formula & space group & case & method & remark & result \\
\hline
cubic ScPt3(110)/fcc Cu(100) interface, fit 4 & - & - & ML-r2SCAN+rVV10 & this method failed a lab check & work of separation (WoS) 3.61 J/m2 \\
Ta host with Hg solute at T = 600 K & - & - & ML-r2SCAN & - & grain boundary segregation free energy -0.50 eV \\
monoclinic Pd2Ga3 & C2/m & - & ML-r2SCAN & - & plasma frequency 5.56 eV \\
Cr3Se & Imma & (001) surface & ML-r2SCAN & - & surface formation energy 0.33 J/m2 \\
orthorhombic AlGaN2(100) [wurtzite (11-20)]/bcc W(110) interface & - & - & ML-r2SCAN+rVV10 & this method failed a lab check & work of separation (WoS) 3.24 J/m2 \\
amorphous SiO2/HfO2 with a mixed-oxide dipole layer (75% Sr, 25% Nb) & - & - & ML-r2SCAN & a learned potential made the glass; this method failed a lab check; the HfO2 is largely crystalline & Vth shift -0.963 V \\
Fm-3m CoSi2(110) on Fd-3m C(111) & - & - & ML-r2SCAN+rVV10 with HSE06 band edges & this method failed a lab check & electron Schottky barrier 4.43 eV \\
monoclinic Ca3HfTi2N6 & C2/m & (100) surface, from the bulk band edges & ML-r2SCAN & - & valence band maximum below the vacuum level 3.12 eV \\
tetragonal Ca3N2 & P42/mcm & (102) surface & ML-r2SCAN+rVV10 & - & valence band maximum below the vacuum level 2.47 eV \\
rhombohedral SrGe(BO3)2 & R-3 & - & ML-HSE06 & - & estimated Eg 6.55 eV \\
cubic Ta3Zn2C & P4132 & single Ta ↔ Zn site swap, charge: 0 & ML-r2SCAN & - & E_f (close antisite pair) 2.88 eV \\
Lu2Cu2Sn & P4/mbm & (301) surface & ML-r2SCAN & - & surface formation energy 1.37 J/m2 \\
hexagonal SiC & P63mc & point defect B_{C} & an ML model of the study of a defect (r2SCAN+rVV10, against HSE06's band edges) & further charges may be stable & formation energy of the defect with the Fermi level at mid-gap, under growth conditions that favour it 1.44 eV \\
monoclinic Sr(NH2)2 & P21/c & - & ML-GW (G₀W₀@r2SCAN) & - & estimated Eg 5.10 eV \\
CoV2O6 & C2/c & - & ML-r2SCAN+U & without LO-TO splitting & highest-frequency Γ mode without LO–TO splitting 985 cm^-1 \\
orthorhombic La3YV4O16 & C222 & 300 K & ML-r2SCAN & - & isotopically pure lattice thermal conductivity 5.1 W/(m K) \\